{"compound": "single-layer MoSi2N4 in contact with Ta2Se", "method": "ML-r2SCAN+rVV10", "unrelaxed work of adhesion [J m⁻²]": 0.3}
{"compound": "SiGe(110)/nickel titanate (0001) heterointerface", "method": "ML-r2SCAN+rVV10 with HSE06 band edges", "valence band offset of SiGe with respect to NiTiO3 [eV]": 2.8}
{"compound": "Ba2ThSe3S", "space_group": "P-421m, tetragonal", "method": "ML-HSE", "high-frequency relative permittivity": 5.4}
{"compound": "single-layer MoSi2N4 in contact with iridium oxide (110)", "method": "ML-r2SCAN+rVV10", "unrelaxed work of adhesion [J m⁻²]": 0.5}
{"compound": "YVO4", "space_group": "Cm", "method": "ML-r²SCAN", "orientation-averaged linear expansion coefficient α(300 K) [ppm/°C]": 5}
{"compound": "Co4Ge3As(100)", "space_group": "P-1, triclinic", "method": "ML-RPBE", "hydrogen adsorption energy calculated with the RPBE functional [eV]": -0.2}
{"compound": "K2In6Te6Pt7S9", "space_group": "P-3, trigonal", "method": "ML-r2SCAN+rVV10", "modulus of rigidity [GPa]": 25}
{"compound": "InGaP2(100) [zincblende (110)]/LaZn5(11-21)", "method": "ML-r2SCAN+rVV10", "remark": "this method failed a lab check", "separation work [J m⁻²]": 1.7}